Predictions of a model fitted to DFT for real and hypothetical materials (not calculations)

| Crystal | Space group | Functional | R(650 nm) [%] |
|---|---|---|---|
| hexagonal Hf₄Al₂V₁₄SbN₁₇ | No. 187 | ML-r2SCAN meta-GGA | 52.6 |
| tetragonal Ru₃Co₄Zn | No. 123 | ML-r2SCAN meta-GGA | 69.4 |
| tetragonal Ni₂Rh₄SnIn | No. 123 | ML-r2SCAN meta-GGA | 61.9 |
| tetragonal Sc₂Ir₂Ag | No. 127 | ML-r2SCAN meta-GGA | 58.5 |
| tetragonal BiSc₄Te₃ | No. 139 | ML-r2SCAN meta-GGA | 27.1 |
| orthorhombic TaTiB₃ | No. 63 | ML-r2SCAN meta-GGA | 54.1 |
| monoclinic ScMgCu | No. 12 | ML-r2SCAN meta-GGA | 61.8 |
| tetragonal BaSrCaCu₃Sb₄ | No. 115 | ML-r2SCAN+rVV10 | 32.9 |
| tetragonal CaIrScLa₂ | No. 129 | ML-r2SCAN meta-GGA | 55.5 |
| monoclinic Ti₂MnVGe₂ | No. 8 | ML-r2SCAN meta-GGA | 53.1 |
| orthorhombic Pa₃NiTi | No. 63 | ML-r2SCAN meta-GGA | 67.7 |
| tetragonal MgPdPt₁₄ | No. 123 | ML-r2SCAN meta-GGA | 77.3 |
| tetragonal ScW₂Si₂ | No. 139 | ML-r2SCAN meta-GGA | 51.0 |
| orthorhombic Pd₅AgP₂ | No. 71 | ML-r2SCAN meta-GGA | 58.0 |
| tetragonal Hf₅PtP₂ | No. 140 | ML-r2SCAN meta-GGA | 54.8 |
| tetragonal Nb₂Ni₂Rh | No. 127 | ML-r2SCAN meta-GGA | 53.9 |